# Properties predicted by machine learning (not calculations)

According to ML-r²SCAN, GaScO3 in R32 has a Debye temperature of 622 K.
At the ML-r²SCAN level, Cr2Fe2Sb6As in Pmc21 shows a Debye temperature of 319 K.
At the ML-r²SCAN level, hexagonal Ge1 La1 P3 Pd6 in P-6m2 shows a Debye temperature of 268 K.
At the ML-r²SCAN level, monoclinic Ge2 Ir5 in C2/m shows a Debye temperature of 333 K.
At the ML-r²SCAN level, tetragonal Ga1 Ni2 Pt6 in P42/mnm shows a Debye temperature of 294 K.
At the ML-r²SCAN+U level, tetragonal As2 Bi1 Co1 O8 in P-42m shows a Debye temperature of 404 K.
According to ML-r²SCAN, orthorhombic Pd2 Sn1 Sr2 in Fdd2 has a Debye temperature of 212 K.
According to ML-r²SCAN, monoclinic Mg3 S8 Sc4 in C2/m has a Debye temperature of 533 K.